Output of a DFT surrogate for known or invented materials

According to ML-HSE, the (12-2) surface of SrCuO2(O2) in P-1 (from the bulk band edges) has an ionization potential of 6.4 eV.

At the ML-r²SCAN level, the (10-1) surface of monoclinic Rb2HgH4 (rubidium mercury hydride) in #11 (from the bulk band edges) shows an ionization potential of 4.5 eV.

At the ML-HSE level, the (10-1) surface of monoclinic Ca2VN3 (calcium vanadium nitride) in #15 (from the bulk band edges) shows an ionization potential of 3.4 eV.

According to ML-HSE, the (001) surface of monoclinic Y3In5Se12 (yttrium indium selenide) in #11 (from the bulk band edges) has an ionization potential of 6.4 eV.

At the ML-r²SCAN level, the (100) surface of Li(AsF6)F in Pnma (from the bulk band edges) shows an ionization potential of 10.2 eV.

At the ML-r²SCAN level, the (11-2) surface of monoclinic Sm2Mo3WO15 (samarium molybdenum tungsten oxide) in #4 (from the bulk band edges) (remark: 4f levels left out) shows an ionization potential of 8.2 eV.

At the ML-r2SCAN+rVV10 level, the (001) surface of monoclinic diindium tritelluride (In2Te3) in #15 (from the bulk band edges) shows an ionization potential of 5.3 eV.

At the ML-r2SCAN+rVV10 level, the monoclinic HfCaSrGeSe6(010) surface in #12 (from the bulk band edges) shows an ionization potential of 5.7 eV.